Machine-learning estimates, not calculations

At the ML-r2SCAN+rVV10 level, Ag(110)/ScPtSb(110) (remark: this method failed a lab check: work of separation) shows an interfacial work of separation of 1.8 J/m2. At the ML-r2SCAN+rVV10 level, LaMg3(110)/RbAlF4(001) (remark: this method failed a lab check: work of separation) shows an interfacial work of separation of 0.3 J/m2. According to ML-r2SCAN+rVV10, NiGe(011)/Re(10-10) has an interfacial work of separation of 3.5 J/m2. At the ML-r2SCAN+rVV10 level, BaNbO3(100)/Ag2F(10-10) shows an interfacial work of separation of 2.1 J/m2. According to ML-r2SCAN+rVV10, ZrRu(100)/Co2AlSi2(11-20) has an interfacial work of separation of 4.2 J/m2. According to ML-r2SCAN+rVV10, Th(100)/ZrPtGe(100) has an interfacial work of separation of 3.4 J/m2. According to ML-r2SCAN+rVV10, tetragonal GeO2(100)/SrSb2O6(10-11) has an interfacial work of separation of 0.8 J/m2. At the ML-r2SCAN+rVV10 level, BaZrN2(001)/cubic C(110) shows an interfacial work of separation of 1 J/m2. According to ML-r2SCAN+rVV10, R-3m BaNiF6(10-10) on I-42d CuAlTe2(110) has an interfacial work of separation of 0.8 J/m2. At the ML-r2SCAN+rVV10 level, Cmcm YGe3(001) on C2/m Y2Si2O7(110) (remark: this method failed a lab check: work of separation) shows an interfacial work of separation of 1 J/m2. According to ML-r2SCAN+rVV10, Nb3B4(001)/MgF2(100) (remark: this method failed a lab check: work of separation) has an interfacial work of separation of 0.6 J/m2. At the ML-r2SCAN+rVV10 level, Fm-3m LaSe(100) on F-43m NiMnSb(110) shows an interfacial work of separation of 1.5 J/m2.